* Ni9CoTi2 (space group P4/mmm, no. 123): ML-DFT (r2SCAN) CIELAB lightness L* 84.5